1. monoclinic copper(III) fluoride (CuF$_3$) [C2/c, No. 15], (10$\bar{1}$) facet, from the bulk band edges: ML-r²SCAN+U ionization potential 10.29 eV
2. amorphous Ge37Si10Ga6Se37Te10: an ML model of a learned potential density 4.51 g/cm³